Rough figures, taken from calculations and perturbed at random.

For reference, the approximate HSE06 E(2−/0) - E_VBM for La on Zr's site next to La on Zr's site in HfZrO4 (Pc, an ordered alloy) (remark: La_Zr–La_Zr(0) has rearranged away from the named sites; the host may rearrange around La_Zr–La_Zr(0)) is 1.77 eV.
Approximate dielectric-dependent hybrid with spin–orbit coupling puts the conduction band offset ΔEc (positive if lower in β-AlGaO3) for a β-AlGaO3/β-Al1.25In0.25Ga0.5O3 heterostructure on β-AlGaO3(−201) at -0.21 eV.
For the (C_Al–C_O) defect complex in α-Al2O3 (remark: a level of C_Al–C_O may be missing), we find the approximate HSE06 metastable E_CBM - E(2+/3+) to be about 4.58 eV.
The approximate r2SCAN number for the relative energy of the most stable configuration found at 5.08 Å separation (q = -1, closest pair set to zero) of the (C_S–Re_Mo) defect complex in molybdenite (MoS2) (P63/mmc, no. 194) is about 0.3 eV.
The approximate HSE06 functional places the ΔE for impurity transfer (bulk Si → bulk Si0.5Ge0.5) for O as an interstitial at the interface of Si0.5Ge0.5 on Si(110) (1.19×10¹⁴ per cm²) (remark: the alloy is an ordered stand-in) at -0.31 eV.
As for the (C_O–Hf_Zr) defect complex in monoclinic ZrO2 (remark: C_O–Hf_Zr(+6) may not be converged), the metastable E_CBM - E(5+/6+) with approximate HSE06 comes out at about 2.2 eV.
The table lists the approximate r2SCAN+rVV10 with HSE06 band edges valence band offset ΔEv (positive if lower in AlOCl) for aluminum oxychloride/indium oxybromide bilayer (remark: this method failed a lab check: barrier for holes) as about 0.51 eV.
[approximate r2SCAN+rVV10 with HSE06 band edges] The conduction band offset ΔEc (positive if lower in AgGaTe2) for the titanium dioxide (100) [P42/mnm]/tetragonal silver gallium telluride (110) heterojunction is about 0.17 eV.
For reference, the approximate HSE06 complex binding energy (energy released on pairing) for (Ga_Al-Zn_Al) (q = +1) formed from Ga_Al (q = 0) + Zn_Al (q = +1) for the (Ga_Al–Zn_Al) defect complex in α-Al2O3 is about 0.17 eV.
For a system consisting of P for Si in plane 2 (site 1, with 1 Ge and 3 Si as neighbours) at a contact of amorphous Ti0.50(Si,Ge)0.50 on Si0.5Ge0.5, sample 1, the approximate r2SCAN (VASP, relaxed) change in electron Schottky barrier height is -0.26 eV.
System: a-Ti0.50Si0.50/Si interface model 17 with In_Si in plane 3 (site 4, 4 Si in the first shell); functional: approximate r2SCAN (VASP, relaxed); change in electron Schottky barrier height: about 0.3 eV.
The approximate r2SCAN with HSE06 band edges functional places the hole barrier height for crystalline Hf3YC4 deposited on a-HfO2, interfacial oxygen 4.5 nm⁻² (remark: a learned potential made the glass; doubtful) at about 5.46 eV.
